Learned estimates of DFT results (not calculations):

## RbMg(SeO4)2 (space group P-1, triclinic)
ML-r2SCAN shifted to the HSE06 gap results
birefringence Δn at 589 nm: 0.133

## CaYGaB5O10 (space group Cmm2, orthorhombic)
ML-r2SCAN meta-GGA results
Θ_D from the first moment of the phonon DOS: 1100 K

## ZnSnO3 (space group R3c), interstitial H, in the growth that favours it most
ML-r2SCAN with HSE06 band edges results
remark: further charges may be stable
charge-state +1 formation energy (E_F at the VB maximum): -2.00 eV

## Fr2GaBH8 (space group Cc, monoclinic)
ML-r2SCAN meta-GGA results
electron effective mass along [001]: 0.69 m₀